Surrogate-model predictions for materials that may not exist (not calculations)

monoclinic ZrAg2SbF13 (P2_1/c, #14)
functional: ML-r2SCAN
ΔHf: -2.49 eV/atom

cubic Ti2MnSi (titanium manganese silicide) (Fm-3m, #225)
functional: ML-r2SCAN
shear elastic modulus: 71 GPa

CoAl on Si (111)
functional: ML-r2SCAN with HSE06 band edges
remark: this method failed a lab check
electron injection barrier: 0.50 eV

monoclinic Sr2ScTiO6 (strontium scandium titanium oxide) (C2/m, #12)
functional: ML-r2SCAN
K0: 152 GPa